Neural-network predictions for materials that may not exist (not first-principles results)

Calculations on GeSiSe glass (atomic ratio Ge:Si:Se = 25:9:66) with an ML model of a learned potential yield a density ρ of 3.72 g/cm³. With an ML model of a learned potential, we obtain for amorphous Sb61Y39 oxide a density ρ of 4.77 g/cm³.